Approximate values from a learned model (not calculations)

1. HgZnSe₂ (Pna2₁), lithium-on-mercury substitution: ML-r²SCAN+rVV10 with HSE06 band edges (remark: further charges may be stable) transition level ε(0/−) measured down from the CBM 1.08 eV
2. Y₄C₇ (P2₁/c), aluminum-on-carbon substitution: ML-HSE06 (remark: further charges may be stable) transition level ε(0/−) measured down from the CBM 0.71 eV
3. MgHgSi₂P₄ (I4̄), lithium-on-mercury substitution: ML-r²SCAN with HSE06 band edges (remark: further charges may be stable) transition level ε(0/−) measured down from the CBM 2.13 eV
4. Cd4OS3 (Pmn21), N on S's site: ML-r²SCAN with HSE06 band edges (remark: further charges may be stable) transition level ε(0/−) measured down from the CBM 0.89 eV
5. RhBiSe (P2₁3), rhodium vacancy: ML-r²SCAN with HSE06 band edges (remark: further charges may be stable) transition level ε(0/−) measured down from the CBM 0.41 eV
6. SrLaMgTaO₆ (Pc), vanadium-on-tantalum substitution: ML-HSE06 (remark: further charges may be stable) transition level ε(0/−) measured down from the CBM 2.78 eV
7. Cs₃IO₅ (Cmcm), fluorine-on-oxygen substitution: ML-r²SCAN with HSE06 band edges (remark: further charges may be stable) transition level ε(0/−) measured down from the CBM 1.58 eV
8. Ba2P2S6 (P21/c), O on S's site: ML-r²SCAN+rVV10 with HSE06 band edges (remark: further charges may be stable) transition level ε(0/−) measured down from the CBM 0.58 eV
9. K₂UO₄ (potassium uranate) (I4/mmm), niobium-on-uranium substitution: ML-r²SCAN with HSE06 band edges (remark: further charges may be stable) transition level ε(0/−) measured down from the CBM 2.45 eV
10. ScVO₄ (scandium vanadate) (Cmcm), manganese-on-vanadium substitution: ML-HSE06 (remark: further charges may be stable) transition level ε(0/−) measured down from the CBM 1.71 eV
11. LaBiCu₂O₂Se₂ (P4mm), nitrogen-on-selenium substitution: ML-HSE06 (remark: further charges may be stable) transition level ε(0/−) measured down from the CBM 0.67 eV
12. Y₃AgGeS₇ (P6₃), antisite sulfur on the germanium sublattice: ML-r²SCAN with HSE06 band edges (remark: further charges may be stable) transition level ε(0/−) measured down from the CBM 1.24 eV